* PbSnO3/Ba0.5Pb0.5Hf0.75Ge0.25O3 on SrSnO3(001): an ML model of a dielectric-dependent hybrid + SOC (remark: this method failed a lab check) valence band offset E_v(PbSnO3) − E_v(Ba0.5Pb0.5Hf0.75Ge0.25O3) 0.11 eV
* CaCo3Te3Cl5 (P21/c): ML-r²SCAN and r²SCAN+rVV10 clamped-ion dielectric permittivity ε(∞) 7.40
* Tl5Ir3O14 (R-3m): ML-r2SCAN plasma frequency 1.38 eV
* InGa2Se4 (Cc): ML-r²SCAN+rVV10 predicted energy band gap 1.85 eV
* HfS2I2 (C2/m), (111) surface: ML-r²SCAN+rVV10 specific surface energy 0.19 J m⁻²
* junction between InxGa1−xSb (x = 0.4375) and In0.625Al0.1875Ga0.1875As0.125Sb0.875, pseudomorphic on InAs(001): ML-HSE06 + SOC (remark: this method failed a lab check) valence band offset E_v(In0.4375Ga0.5625Sb) − E_v(In0.625Al0.1875Ga0.1875As0.125Sb0.875) 0.12 eV
* NbVAs2(11-20) (R-3m): ML-RPBE E_ads of CO (RPBE) -1.28 eV
* CaCdBe2F8 (I-4m2): ML-r2SCAN E_form -3.46 eV/atom